{"formula": "non-crystalline P63Al37", "xc": "ML-r2SCAN", "remark": "a learned potential made the glass", "formation energy [eV/atom]": -0.4}
{"formula": "Sr2F3Cl", "sg": "P-3m1", "xc": "ML-r2SCAN", "m_e* [m_0]": 0.5}
{"formula": "Rh", "sg": "Fm-3m", "case": "single iron impurity atom", "xc": "ML-r2SCAN", "solution energy relative to the elemental solute [eV]": -0.4}
{"formula": "amorphous Zn48Hf52 at 2.454 g/cm³", "xc": "ML-r²SCAN+rVV10", "remark": "a learned potential made the glass", "formation energy [eV/atom]": 0.0}